Rough figures, taken from calculations and perturbed at random

formula	case	functional	transition level below conduction band (+1/0) [eV]
4H-SiC	Sc_Si-O_i pair	approximate HSE06	3.05